Machine-learning estimates, not calculations

formula	functional	remark	work of separation [J/m2]
yttrium phosphide (100) on titanium diboride (10-11)	estimated r2SCAN+rVV10	-	2.21
Pt2Ge3 (100) on beryllium fluoride (10-11)	estimated r2SCAN+rVV10	this method failed a lab check: work of separation	0.62
titanium hydride (101) on Sr3SnO (100)	estimated r2SCAN+rVV10	-	1.13
molybdenum (110) on YZn (111)	estimated r2SCAN+rVV10	-	3.29